formula; space group; case; method; remark; result
LaOS(110) [Cmce] with a KBr(100) [Fm3̄m] overlayer; -; -; ML-r2SCAN+rVV10; this method failed a lab check; interfacial work of separation 0.4 J m-2
Mg₃CuAu₄; #123; (104) facet; ML-RPBE; -; O adsorption energy (RPBE) 0.3 eV